Estimates for ideal, clean interfaces

Hf₃Ge(100) (P4₂/n) on top of SnO(001) (P4/nmm)
functional: ML-estimated r²SCAN+rVV10
remark: this method failed a lab check: work of separation
separation work: 1.29 J m⁻²

P-6m2 MoC(10-10) on C2/c MgGeO3(110)
functional: ML-estimated r²SCAN+rVV10
remark: this method failed a lab check: work of separation
separation work: 0.85 J m⁻²

LaTe(100) (Fm3̄m) on top of BiOBr(001) (P4/nmm)
functional: ML-estimated r²SCAN+rVV10
remark: this method failed a lab check: work of separation
separation work: 0.46 J m⁻²

Fm-3m LaBi(100) on Pbam Ca2SnO4(101)
functional: ML-estimated r²SCAN+rVV10
remark: this method failed a lab check: work of separation
separation work: 0.94 J m⁻²

I4/m Nb5Te4(100) on Pca21 HfO2(100)
functional: ML-estimated r²SCAN+rVV10
remark: this method failed a lab check: work of separation
separation work: 0.61 J m⁻²

Pt(111)/Zr-ended Zr₂SnC(0001) stack
functional: ML-estimated r²SCAN+rVV10
remark: this method has passed no lab check, and failed one on pairs that react
ideal work of separation (W_sep): 5.93 J m⁻²

Cr₃C(010) (Pnma) on top of SnSe(010) (Cmcm)
functional: ML-estimated r²SCAN+rVV10
remark: this method failed a lab check: work of separation
separation work: 2.57 J m⁻²

Ca₂Ga₂O₅(010) (Ima2) on top of RuP₂(010) (Pnnm)
functional: ML-estimated r²SCAN+rVV10
separation work: 1.36 J m⁻²

CdSnAs₂(101) (I4̄2d) on top of Bi₂MgO₆(101) (P4₂/mnm)
functional: ML-estimated r²SCAN+rVV10
separation work: 1.82 J m⁻²

LiTl(110) (Pm3̄m) on top of NiAs(101̄0) (P6₃/mmc)
functional: ML-estimated r²SCAN+rVV10
separation work: 1.59 J m⁻²

CuGaS₂(103) (I4̄2d) on top of MgCl₂(0001) (P3̄m1)
functional: ML-estimated r²SCAN+rVV10
separation work: 0.16 J m⁻²

Pd₄S(001) (P4̄2₁c) on top of CoGa(110) (Pm3̄m)
functional: ML-estimated r²SCAN+rVV10
separation work: 3.35 J m⁻²

P4/mbm Mo3B2(100) on Fm-3m Al(110)
functional: ML-estimated r²SCAN+rVV10
separation work: 4.38 J m⁻²

ThTe(100) (Pm3̄m) on top of Y₂BiO₂(001) (I4/mmm)
functional: ML-estimated r²SCAN+rVV10
separation work: 3.52 J m⁻²

Cu(111)/PbWO₄(001) stack
functional: ML-estimated r²SCAN+rVV10
remark: this method failed a lab check: a work of adhesion's change between two substrates
ideal work of separation (W_sep): 0.8 J m⁻²

Im-3m Na(111) on Fd-3m LaNi2(111)
functional: ML-estimated r²SCAN+rVV10
separation work: 0.91 J m⁻²

Ta₃Al₂C(110) (P4₁32) on top of Nb₃Al₂C(110) (P4₁32)
functional: ML-estimated r²SCAN+rVV10
separation work: 6.04 J m⁻²

Ir(111) on VB(111) (CrB structure)
functional: ML-estimated r²SCAN+rVV10
remark: this method has passed no lab check, and failed one on pairs that react
ideal work of separation (W_sep): 5.08 J m⁻²

MnIr(112) (P4/mmm) on top of Si(110) (Fd3̄m)
functional: ML-estimated r²SCAN+rVV10
remark: this method failed a lab check: work of separation
separation work: 3.93 J m⁻²

Y₂Ti₂O₇(110) (Fd3̄m) on top of SrCl₂(110) (Fm3̄m)
functional: ML-estimated r²SCAN+rVV10
separation work: 0.72 J m⁻²

P63/mmc Ti2InN(10-10) on P63/mmc Nb2AlC(10-10)
functional: ML-estimated r²SCAN+rVV10
separation work: 4.22 J m⁻²

NaI(110) (Fm3̄m) on top of Rb₂Se(110) (Fm3̄m)
functional: ML-estimated r²SCAN+rVV10
separation work: 0.37 J m⁻²

Li(110) (Im3̄m) on top of ZnCN₂(110) (I4̄2d)
functional: ML-estimated r²SCAN+rVV10
remark: this method failed a lab check: work of separation
separation work: 1.18 J m⁻²

LaZn₅(112̄1) (P6/mmm) on top of CsPbF₃(100) (Pm3̄m)
functional: ML-estimated r²SCAN+rVV10
remark: this method failed a lab check: work of separation
separation work: 0.89 J m⁻²